{"formula": "1L-GaSe contacted by Ti2CCl2", "xc": "ML-r2SCAN+rVV10", "unrelaxed work of separation W_sep [J m-2]": 0.23}
{"formula": "1L-GaTe contacted by Ag(100)", "xc": "ML-r2SCAN+rVV10", "unrelaxed work of separation W_sep [J m-2]": 0.63}